Formula & Symmetry & Case & Method & Remark & Result \\
\hline
t-ZrO2 (101) deposited on MgSe2 (110) & - & - & ML-r²SCAN+rVV10 with HSE06 band edges & - & valence band offset (ZrO2 relative to MgSe2) -2.72 eV \\
sodium niobium tungsten oxide Na5Nb5WO18 & Pnma & - & ML-r²SCANh & without LO-TO splitting & highest Γ-point phonon frequency 993 cm^-1 \\
a-SiO2/a-HfO2 (oxide layer: 75% Ca + 25% W) & - & - & ML-r2SCAN & a learned potential made the glass; this method failed a lab check; the HfO2 is largely crystalline & threshold voltage shift -0.674 V \\
In7GeIrO8 & F-43m & - & ML-GW (G0W0 from r²SCAN) & - & predicted electronic band gap 1.44 eV \\
a-Ca0.51La0.29Ti0.2 & - & - & ML-r2SCAN & a learned potential made the glass & dens. 3.19 g/cm³ \\
IrRhNdCaO6 & P21 & - & ML-HSE06 & 4f levels left out & predicted electronic band gap 1.37 eV \\
Ba2CoSnO6 & C2/m & - & ML-r²SCAN+U & - & formation energy from the elements -2.17 eV atom⁻¹ \\
amorphous As14Si19Nb67 & - & - & ML-r²SCAN+rVV10 & a learned potential made the glass & formation energy -0.42 eV atom⁻¹ \\
silver cadmium aluminum oxide AgCd2AlO4 & I-42m & substitutional chromium on the aluminum site & ML-r²SCAN with HSE06 band edges & further charges may be stable & (+/0) donor level above the valence band 1.40 eV \\
AlMg2SbN4(010) slab & Pmn21 & from the bulk band edges & ML-r2SCAN & - & E_vac − E_VBM 5.03 eV \\
F-43m GaSb(110) on P63/mmc WS2(0001) & - & - & ML-r²SCAN+rVV10 with HSE06 band edges & - & valence band offset (GaSb relative to WS2) 0.74 eV \\
lanthanum bismuth nickel oxide La2BiNiO6 & P21/c & - & ML-r²SCAN, quasi-harmonic to first order & - & average linear CTE at room temperature (r2SCAN) 10.4 ppm/K \\
Au3Pt4Mg6Er3Ca3 & Fm-3m & - & ML-r2SCAN & - & shear modulus 26.8 GPa \\
(Sr,Ce)Ox-inserted amorphous SiO2/HfO2 at a cation dose of 10.9×10¹⁴ cm⁻² (50% Sr, 50% Ce) & - & - & ML-r2SCAN & a learned potential made the glass; this method failed a lab check; the HfO2 is largely crystalline & threshold voltage shift -0.727 V \\
amorphous SiO2/HfO2 with an oxide layer of 75% Ac and 25% Nb & - & - & ML-r2SCAN & a learned potential made the glass; this method failed a lab check; the HfO2 is largely crystalline & threshold voltage shift -0.502 V \\
RhSi contact on InAlP2 (001) & - & - & ML-r2SCAN & - & interfacial energy γ 1.23 J m-2 \\
scandium aluminum oxide Sc3Al5O12 & P1 & - & ML-r2SCAN & - & static dielectric constant ε0 13.5 \\
FeNi (100) deposited on CaMg2Sb2 (10-11) & - & - & ML-r²SCAN+rVV10 with HSE06 band edges & this method failed a lab check & Ec − EF at the interface 0.43 eV \\
mercury gallium selenide HgGa2Se2 & R-3m & neutral gallium vacancy, gallium chemical potential at its upper limit & ML-r2SCAN & - & energy of formation 2.34 eV \\
Mo4Nb3Na9Ba2O24 & P63mc & - & ML-HSE06 & - & predicted electronic band gap 1.57 eV \\
STO & Ima2 & oxygen-on-titanium antisite defect & ML-DD-RSH-CAM & further charges may be stable & (+/0) donor level above the valence band 1.63 eV \\
In0.125Al0.75Ga0.125As/GaAs0.3125Sb0.6875 heterojunction (substrate: GaAs(001)) & - & - & ML-HSE06 with spin–orbit coupling & this method failed a lab check & conduction band offset (GaAs0.3125Sb0.6875 relative to In0.125Al0.75Ga0.125As) -0.01 eV \\
Nb3Ru on amorphous SiO2 & - & - & ML-r2SCAN & a learned potential made the glass; this method failed a lab check & effective work function 3.96 eV \\
Pmc21 AlGaN2(010) [wurtzite (10-10)] on I-42d CuInSe2(101) & - & - & ML-r²SCAN+rVV10 with HSE06 band edges & - & valence band offset (AlGaN2 relative to CuInSe2) -1.52 eV \\